Estimated by a model fitted to DFT

crystal & theory & interfacial work of separation [J/m^2] \\
\hline
CuAu$_3$ (110) [Pm$\bar{3}$m] deposited on NiS (11$\bar{2}$0) [R3m] & ML-estimated r2SCAN+rVV10 & 1.6 \\
Pnma BeAl2O4(101) on Cmc21 Ge2ON2(110) & ML-estimated r2SCAN+rVV10 & 2.4 \\